Surrogate-model predictions

ML-estimated r2SCAN+rVV10 gives R-3m PtCoO2(01-12) on Pm-3m TiRu(100) a work of separation (WoS) of 4.47 J/m2.

ML-estimated r2SCAN+rVV10 gives the cubic HfRu(110)/hexagonal Dy(10-11) interface a work of separation (WoS) of 3.13 J/m2.